Machine-learning estimates, not calculations

Calculations on cubic Ni3Ge(100)/cubic LiF(100) with ML-predicted r2SCAN+rVV10 (remark: this method failed a lab check: work of separation) yield a work of separation W_sep of 0.55 J/m².
With ML-predicted r2SCAN+rVV10, we obtain for orthorhombic Sc2Se3(001)/tetragonal AlGaAs2(100) [zincblende (110)] a work of separation W_sep of 1.22 J/m².
With ML-predicted r2SCAN+rVV10, we obtain for hexagonal ZrNi3(10-10)/monoclinic LuTaO4(11-1) (remark: this method failed a lab check: work of separation) a work of separation W_sep of 1.38 J/m².
Calculations on the Ni(111)–Ca-terminated CaZrO3(010) interface with ML-predicted r2SCAN+rVV10 (remark: this method failed a lab check: a work of adhesion's change between two substrates) yield a work of separation W_sep of 1.42 J/m².
Calculations on P63/mmc Cr2AlC(0001) on I4/mcm Ta2Ni(110) with ML-predicted r2SCAN+rVV10 yield a work of separation W_sep of 5.73 J/m².
With ML-predicted r2SCAN+rVV10, we obtain for Fm-3m Pb(111) on Fm-3m HoTe(100) a work of separation W_sep of 0.88 J/m².
Calculations on the Ca(001)–Ta2C(01−12) interface with ML-predicted r2SCAN+rVV10 (remark: this method has passed no lab check, and failed one on pairs that react) yield a work of separation W_sep of 2.14 J/m².
With ML-predicted r2SCAN+rVV10, we obtain for cubic RbF(100)/cubic Li2O(111) a work of separation W_sep of 0.33 J/m².
With ML-predicted r2SCAN+rVV10, we obtain for P6/mmm LaGa2(10-11) on R-3m Bi2Se3(0001) (remark: this method failed a lab check: work of separation) a work of separation W_sep of 0.76 J/m².
Calculations on cubic VTc(111)/orthorhombic Ag2O3(110) with ML-predicted r2SCAN+rVV10 (remark: this method failed a lab check: work of separation) yield a work of separation W_sep of 7.67 J/m².
With ML-predicted r2SCAN+rVV10, we obtain for hexagonal MnBi(10-10)/hexagonal VB2(10-11) a work of separation W_sep of 1.64 J/m².
Calculations on tetragonal InBi(001)/hexagonal AlTi4N3(0001) with ML-predicted r2SCAN+rVV10 yield a work of separation W_sep of 2.66 J/m².
Calculations on tetragonal FePt(101)/tetragonal MgF2(101) with ML-predicted r2SCAN+rVV10 (remark: this method failed a lab check: work of separation) yield a work of separation W_sep of 1.12 J/m².
Calculations on Pm-3m TmAu(110) on P63/mmc NiSb(10-11) with ML-predicted r2SCAN+rVV10 yield a work of separation W_sep of 2.57 J/m².
With ML-predicted r2SCAN+rVV10, we obtain for cubic SrMg(110)/cubic CdS(110) (remark: this method failed a lab check: work of separation) a work of separation W_sep of 1.68 J/m².
With ML-predicted r2SCAN+rVV10, we obtain for Fm-3m Pt(110) on P-3m1 Pr2O2S(01-11) (remark: this method failed a lab check: work of separation) a work of separation W_sep of 1.84 J/m².